We used a machine-learned model to estimate what the named method would give for every value below; these are not calculations or measurements. Some random noise has been added.

Result for α-MoB-structured MoB(112) coated with RuAl(110), with B at 0.17 monolayer coverage at the boundary (remark: not checked against measurements), estimated r²SCAN level, relaxed work of adhesion: about 3.8 J m-2.
For Os(0001) bonded to W-terminated tungsten carbide-structured WC(0001) with a sheet density of 3.4e14 O atoms per cm² in between (remark: not checked against measurements), we find the estimated r²SCAN film-substrate work of separation (including relaxation, with the impurity remaining on the surface where it is more stable) to be 3.3 J m-2.
If estimated r2SCAN+rVV10 is used for the Cu(111)/rhombohedral MoB2-structured MoB2(10-14) boundary decorated with 1.3e15 S atoms per square centimetre (remark: this method has passed no lab check, and failed one on pairs that react), the resulting work of separation (relaxed, with the impurity staying on whichever surface gives the lower energy) is about 1.2 J m-2.
For reference, the estimated r²SCAN relaxed work of separation (impurity left on the energetically preferred surface) for Ta-terminated CuAl2-structured Ta2B(001) coated with Sc(0001), with 11.0 atoms/nm² of S at the boundary (remark: not checked against measurements) is 2.76 J m-2.
If estimated r2SCAN+rVV10 is used for an interface holding an amount of O equivalent to 1/3 ML between Rh(111) and olivine-structured BeAl2O4(100) (remark: this method failed a lab check: a work of adhesion's change between two substrates), the resulting film-substrate work of separation (including relaxation, with the impurity remaining on the surface where it is more stable) is 1.60 J m-2.
Density functional theory with estimated r²SCAN puts the relaxed work of separation for α-MoB-structured WB(112) covered first with Mg at a dose of 1.3e15 cm^-2 and then with NiAl(110) (remark: not checked against measurements) at 2.10 J m-2.
For the Ag(111)/SiO2(101) (α-cristobalite type) junction incorporating a sheet density of 1.3e15 B atoms per cm² (remark: this method failed a lab check: a work of adhesion's change between two substrates), estimated r2SCAN+rVV10 gives the interfacial work of separation (both surfaces relaxed, impurity retained by the one that binds it more strongly) as 0.58 J m-2.
When the Zn(0001)/anti-CdI2-structured Ta2C(01-12) boundary decorated with 5.5e14 B atoms per square centimetre (remark: not checked against measurements) is treated with estimated r²SCAN, the relaxed separation work (lower of the values for leaving the impurity on the film or on the substrate) is 2.20 J m-2.
As for the Pd(111)/rock salt-structured BaO(001) stack with 9.9 atoms of C per square nanometre between the layers (remark: not checked against measurements), the separation energy per unit area (after relaxation, impurity kept on the side that minimizes the energy) with estimated r²SCAN comes out at 1.5 J m-2.
The interfacial work of separation obtained with estimated r²SCAN for β-NaFeO2-structured MgSiN2(100) coated with Ba(110), with P impurities at 1.4e15 cm⁻² at the boundary (remark: not checked against measurements) is 1.0 J m-2.
The estimated r²SCAN value of the interfacial work of separation (both surfaces relaxed, impurity retained by the one that binds it more strongly) for sinoite-structured Si2N2O(110) covered first with Al at a dose of 3.0e14 cm^-2 and then with Sc(0001) (remark: not checked against measurements) is 2.1 J m-2.
The estimated r2SCAN+rVV10 functional places the relaxed work of separation (cost per unit area of detaching the film, with the impurity on the more favourable face) for TiN(001) on anti-CdI2-structured Ta2C(01-12) with an amount of Si equivalent to 0.25 ML where the two meet (remark: this method has passed no lab check, and failed one on pairs that react) at 1.3 J m-2.
Estimated relaxed separation work (lower of the values for leaving the impurity on the film or on the substrate) for the interface between Nb(110) and fluorite-structured BaF2(110) containing 0.35 ML of H (remark: not checked against measurements) (estimated r²SCAN): 0.2 J m-2.
In estimated r²SCAN, the work of adhesion (energy per area to part the interface into relaxed surfaces, leaving the impurity where the energy is lower) associated with Mo-terminated cubic perovskite-structured SrMoO3(001) covered first with Cl at a coverage of 0.89 ML and then with Mo(110) (remark: not checked against measurements) is about 1.58 J m-2.
Estimated r2SCAN+rVV10 predicts the separation energy per unit area (after relaxation, impurity kept on the side that minimizes the energy) for the Na(110)/bixbyite-structured Sc2O3(110) junction incorporating 6.6 atoms/nm² of F (remark: this method failed a lab check: a work of adhesion's change between two substrates) to be about 1.2 J m-2.
Here the separation energy per unit area (after relaxation, impurity kept on the side that minimizes the energy) for the interface between NiAl(110) and bixbyite-structured Sc2O3(110) containing 7.3e14 Mg atoms per square centimetre (remark: this method failed a lab check: a work of adhesion's change between two substrates) is given by estimated r2SCAN+rVV10 as 1.8 J m-2.
